VN (110) with an Au (001) overlayer; ML-r2SCAN+rVV10 (remark: this method failed a lab check); ideal work of separation 2.23 J/m2
Na₃In₄Bi₄ (Immm, #71); ML-r2SCAN+rVV10; bulk modulus K 30.1 GPa
Rb₂S (rubidium sulphide) (Fm3̄m, #225), Br replacing S; ML-HSE06 (remark: further charges may be stable); (0/-) level relative to the valence band maximum 3.43 eV
SrF₂ (111) with a Cu (001) overlayer; ML-r2SCAN+rVV10 with HSE06 band edges; electron barrier height 3.39 eV
Ga2Zr8Ni (C2/m); ML-r2SCAN; Drude plasma frequency 2.22 eV
FrSrRePtO₇ (C2/c, #15); ML-r2SCAN; formation energy from the elements -1.81 eV/atom
Zr₃Ta₂Al₃O₁₂ (Ia3̄d, #230); ML-r2SCAN+U; bulk modulus K 206 GPa
Sr₁₂Mg₆In₇Ag₆ (Immm, #71); ML-r2SCAN; predicted E_g 0.00 eV
Sr₄Li₃Al₃ZnPt₈N (P3̄m1, #164); ML-r2SCAN; Drude plasma frequency 3.48 eV
amorphous Al₂O₃ with a crystalline Ti₃Hf metal gate, with 7 O/nm² at the interface; ML-r2SCAN (remark: a learned potential made the glass; this method failed a lab check); EWF 3.47 eV
CaLaAgTe₃ (P2₁/m, #11), Fe replacing La; ML-r2SCAN+rVV10 with HSE06 band edges (remark: further charges may be stable); (+/0) level relative to the valence band maximum 0.07 eV
β-AlIn0.5Ga0.5O3/β-Al1.25In0.5Ga0.25O3 on β-In0.25Ga1.75O3(001); an ML model of a dielectric-dependent hybrid + SOC (remark: this method failed a lab check); CBO (β-Al₁.₂₅In₀.₅Ga₀.₂₅O₃ − β-AlIn₀.₅Ga₀.₅O₃) 0.30 eV
Ta₃Al₂C (100) on Ca₂Ge (001); ML-r2SCAN+rVV10 (remark: this method failed a lab check); ideal work of separation 2.24 J/m2
BaNi₂V₂O₈ (barium nickel vanadate) (R3̄, #148), at T = 300 K; ML-r2SCAN+U; lattice contribution to thermal conductivity in the isotopically pure limit 3.7 W/m·K
InAsP (P fraction 0.625)/In₀.₀₆₂₅Al₀.₉₃₇₅As₀.₅P₀.₅ heterojunction, (110) orientation, at the in-plane lattice constant of In₀.₃₁₂₅Ga₀.₆₈₇₅P; ML-HSE06 + SOC (remark: this method failed a lab check); VBO (InAs₀.₃₇₅P₀.₆₂₅ − In₀.₀₆₂₅Al₀.₉₃₇₅As₀.₅P₀.₅) 0.83 eV
β-(Al₀.₇₅Ga₀.₂₅)₂O₃/β-(Al₀.₇₅In₀.₂₅)₂O₃ heterojunction, (010) orientation, at the in-plane lattice constant of β-Ga₂O₃; an ML model of a dielectric-dependent hybrid + SOC (remark: this method failed a lab check); CBO (β-Al₁.₅In₀.₅O₃ − β-Al₁.₅Ga₀.₅O₃) -0.66 eV